Surrogate-model predictions

cubic Au(100) deposited on cubic LaPd₃(100) | ML-estimated r²SCAN+rVV10 | interface separation energy: 3.4 J m-2
hexagonal LiPd(101̄0) deposited on tetragonal Ti₅Se₄(100) | ML-estimated r²SCAN+rVV10 | interface separation energy: 1.82 J m-2
Cr(110) on Pd2Si(0001) (Fe2P structure) | ML-estimated r²SCAN+rVV10 (remark: this method has passed no lab check, and failed one on pairs that react) | work of interfacial separation per unit area: 3.33 J m-2
P63/mmc Hf(10-10) on P42/mnm SnO2(110) | ML-estimated r²SCAN+rVV10 (remark: this method failed a lab check: work of separation) | interface separation energy: 3.68 J m-2
orthorhombic PtSi(100) deposited on orthorhombic Sn₂S₃(001) | ML-estimated r²SCAN+rVV10 (remark: this method failed a lab check: work of separation) | interface separation energy: 0.95 J m-2
Au(001)/anti-anatase-structured Mo₂N(100) | ML-estimated r²SCAN+rVV10 (remark: this method has passed no lab check, and failed one on pairs that react) | work of interfacial separation per unit area: 2.78 J m-2
hexagonal Zr₅Si₃(101̄1) deposited on cubic La(111) | ML-estimated r²SCAN+rVV10 | interface separation energy: 2.48 J m-2
tetragonal GeO₂(100) deposited on cubic CuI(100) | ML-estimated r²SCAN+rVV10 | interface separation energy: 0.37 J m-2
P6/mmm TaB2(10-12) on P63/mmc C(0001) | ML-estimated r²SCAN+rVV10 | interface separation energy: 1.01 J m-2
cubic Nb₃Te(111) deposited on rhombohedral Sb₂Te₂Se(0001) | ML-estimated r²SCAN+rVV10 (remark: this method failed a lab check: work of separation) | interface separation energy: 2.33 J m-2
Fd-3m ZrMo2(111) on I4/mmm MoSi2(110) | ML-estimated r²SCAN+rVV10 | interface separation energy: 4.7 J m-2
trigonal SiTe₂(0001) deposited on cubic CdO(100) | ML-estimated r²SCAN+rVV10 (remark: this method failed a lab check: work of separation) | interface separation energy: 0.53 J m-2
hexagonal Hf(0001) deposited on cubic SrS(100) | ML-estimated r²SCAN+rVV10 (remark: this method failed a lab check: work of separation) | interface separation energy: 1.11 J m-2
tetragonal FeF₂(110) deposited on cubic MgO(100) | ML-estimated r²SCAN+rVV10 | interface separation energy: 1.06 J m-2
hexagonal MoN(101̄0) deposited on cubic LaPd₃(100) | ML-estimated r²SCAN+rVV10 | interface separation energy: 3.01 J m-2
cubic LuRh₂(110) deposited on cubic LiTl(110) | ML-estimated r²SCAN+rVV10 | interface separation energy: 2.45 J m-2
cubic Ag(111) deposited on trigonal SiTe₂(101̄0) | ML-estimated r²SCAN+rVV10 | interface separation energy: 0.91 J m-2
hexagonal MgMoN₂(101̄2) deposited on rhombohedral CuCrO₂(11̄02) | ML-estimated r²SCAN+rVV10 | interface separation energy: 1.53 J m-2
Cmcm V2B3(010) on I-42d ZnGeAs2(100) | ML-estimated r²SCAN+rVV10 (remark: this method failed a lab check: work of separation) | interface separation energy: 2.79 J m-2
Co(0001)/rock salt-structured NbC(001) | ML-estimated r²SCAN+rVV10 (remark: this method has passed no lab check, and failed one on pairs that react) | work of interfacial separation per unit area: 3.11 J m-2
cubic ScRh₃(100) deposited on orthorhombic Ti₆Ge₅(010) | ML-estimated r²SCAN+rVV10 | interface separation energy: 4.69 J m-2
cubic Pd(110) deposited on rhombohedral Ga₂O₃(0001) | ML-estimated r²SCAN+rVV10 (remark: this method failed a lab check: work of separation) | interface separation energy: 1.49 J m-2
hexagonal ZrB₂(101̄1) deposited on cubic LaRh₂(110) | ML-estimated r²SCAN+rVV10 | interface separation energy: 3.65 J m-2
cubic ScPt(110) deposited on orthorhombic AlTaO₄(010) | ML-estimated r²SCAN+rVV10 (remark: this method failed a lab check: work of separation) | interface separation energy: 2.08 J m-2